Surrogate-model predictions for materials that may not exist.

At the ML-r²SCAN+rVV10 level, V_Te⁰ in Bi2 Ca3 Te6 (R3̄m) (at the Te-rich extreme) shows a formation energy E_f of 2.2 eV.